Note: every value here is a machine-learned estimate of the named method's result; none was calculated or measured. Some random noise has been added.

The predicted work of separation after relaxation for an interface holding Cl at a coverage of 0.15 ML between Ta(110) and TiO2-terminated SrTiO3(001) (cubic perovskite type) (remark: not checked against measurements), using ML-estimated DFT (r2SCAN), is 0.9 J/m2.
For the Os(0001)/VB(111) (CrB type) interface with 4.8 H atoms per square nanometre (remark: not checked against measurements), the ML-estimated DFT (r2SCAN) relaxed separation work is 3.73 J/m2.
The ML-estimated r2SCAN+rVV10 prediction for the relaxed interfacial work of separation of the Ni(001)/TiO2-terminated SrTiO3(001) (cubic perovskite type) stack with 5.3 atoms of N per square nanometre between the layers (remark: this method failed a lab check: a work of adhesion's change between two substrates) is about 0.7 J/m2.
The table lists the ML-estimated r2SCAN+rVV10 impurity-modified work of separation for an interface holding S at a dose of 7.0e14 cm^-2 between Sb(0001) and NiSi(111) (MnP type) (remark: this method has passed no lab check, and failed one on pairs that react) as 0.30 J/m2.
Note on Au(111) on NiSi2(110) (fluorite type) with a sheet density of 4.9e14 Ti atoms per cm² trapped beneath the film (remark: this method has passed no lab check, and failed one on pairs that react): relaxed work of separation (cost per unit area of detaching the film, with the impurity on the more favourable face) with ML-estimated r2SCAN+rVV10 is 2.4 J/m2.
For Al(001)/ReB2(10-10) (rhenium diboride type) with 4.6 atoms/nm² of Mg between film and substrate (remark: not checked against measurements), ML-estimated DFT (r2SCAN) gives the relaxed interfacial work of separation as 2.2 J/m2.
The ML-estimated DFT (r2SCAN) functional places the relaxed separation work for AlF3(01-12) (rhombohedral trifluoride type) covered first with 10.4 S atoms per square nanometre and then with Ta(110) (remark: not checked against measurements) at 0.1 J/m2.
ML-estimated r2SCAN+rVV10 predicts the work of separation (relaxed separated slabs minus the joined interface, per unit area, with the impurity on its preferred side) for WO3(001) (monoclinic tungsten trioxide type) coated with Pt(111), with 2.8 H atoms per square nanometre at the boundary (remark: this method failed a lab check: a work of adhesion's change between two substrates) to be 0.6 J/m2.
The ML-estimated DFT (r2SCAN) data give the relaxed separation work (lower of the values for leaving the impurity on the film or on the substrate) for the interface between Au(111) and TiO2-terminated SrTiO3(001) (cubic perovskite type) containing H at 2.2 atoms per nm² (remark: not checked against measurements) as 0.2 J/m2.
Checked the ML-estimated DFT (r2SCAN) relaxed adhesion energy (work per area to split the interface, minimized over which surface keeps the impurity) for the Os(0001)/B-terminated ScB2(0001) (aluminium diboride type) interface with an amount of F equivalent to 0.78 ML (remark: not checked against measurements) and got 0.1 J/m2.
Entry for ZrSiO4(101) (zircon type) covered first with 8.5e14 atoms/cm² of C and then with Ni(111) (remark: this method failed a lab check: a work of adhesion's change between two substrates): ML-estimated r2SCAN+rVV10 interfacial work of separation (both surfaces relaxed, impurity retained by the one that binds it more strongly) = 1.53 J/m2.
The table lists the ML-estimated r2SCAN+rVV10 relaxed work of separation for the Ru(0001)/B-terminated HfB2(0001) (aluminium diboride type) stack with O impurities at 1.2e15 cm⁻² between the layers (remark: this method has passed no lab check, and failed one on pairs that react) as 1.7 J/m2.
The relaxed film-substrate work of separation that ML-estimated DFT (r2SCAN) assigns to a film of Sn(100) on Nb-terminated Nb2AlC(0001) (211 MAX type) with S at a dose of 6.0e14 cm^-2 at the interface (remark: not checked against measurements) is 0.4 J/m2.
Method: ML-estimated DFT (r2SCAN); property: work of separation; structure: Sn(100) in contact with Mo-terminated SrMoO3(001) (cubic perovskite type) across an interface containing 6.4e14 atoms/cm² of Cl (remark: not checked against measurements); value: 0.4 J/m2.
Q: What is the ML-estimated r2SCAN+rVV10 relaxed separation work for Pb(111) deposited over Si at an areal density of 4.1 nm^-2 on Al-terminated Ti2AlC(0001) (211 MAX type) (remark: this method has passed no lab check, and failed one on pairs that react)? A: 1.0 J/m2.
The ML-estimated DFT (r2SCAN) result for the relaxed work of separation (cost per unit area of detaching the film, with the impurity on the more favourable face) of a film of Mo(110) on VB(101) (CrB type) with Cr at a coverage of 0.15 ML at the interface (remark: not checked against measurements) is about 4.3 J/m2.
According to ML-estimated r2SCAN+rVV10, the relaxed separation work (lower of the values for leaving the impurity on the film or on the substrate) for a layer of Au(111) on a substrate of SrO-terminated SrTiO3(001) (cubic perovskite type) with C at a coverage of 0.42 ML sandwiched between them (remark: this method failed a lab check: a work of adhesion's change between two substrates) equals 0.7 J/m2.
